Formula, Space group, Case, Theory, Remark, Result
Hg₂MgSe₃, Imm2, antisite selenium on the mercury sublattice, ML-r2SCAN+rVV10 with HSE06 band edges, further charges may be stable, (0/+) charge transition level above the VBM 0.40 eV
cubic Cu₃NbSe₄ (110)/tetragonal ZnAl₂Te₄ (100) interface, -, -, ML-r2SCAN+rVV10 with HSE06 band edges, -, valence-band offset (Cu₃NbSe₄ minus ZnAl₂Te₄) 0.65 eV
In₀.₁₈₇₅Ga₀.₈₁₂₅As₀.₃₁₂₅P₀.₆₈₇₅/Al₀.₆₂₅Ga₀.₃₇₅As₀.₈₁₂₅P₀.₁₈₇₅ on Ge(110), -, -, ML-HSE06 with spin–orbit coupling, this method failed a lab check, valence-band offset (In₀.₁₈₇₅Ga₀.₈₁₂₅As₀.₃₁₂₅P₀.₆₈₇₅ minus Al₀.₆₂₅Ga₀.₃₇₅As₀.₈₁₂₅P₀.₁₈₇₅) 0.15 eV
"amorphous In–As–Sb–Te (13 at.% In, 12 at.% As, 35 at.% Sb and 40 at.% Te)", -, -, ML-r2SCAN+rVV10, a learned potential made the glass, mass density 5.92 g/cm3
NiSrRa₂O₄, P4/nmm, -, "ML-r2SCAN+U, with HSE06's ε∞", -, low-frequency dielectric constant 26.3
CeK₂Si₃O₉, P6₃/m, -, ML-DFT (r2SCAN), -, low-frequency dielectric constant 8.5
Nb₃Ba₅O₁₂F, P6₃/m, at a temperature of 300 K, ML-DFT (r2SCAN), -, phonon thermal conductivity of the isotopically pure crystal 1.15 W/(m K)
InMoO₆, C2/c, -, ML-r2SCAN+rVV10, -, G 21.1 GPa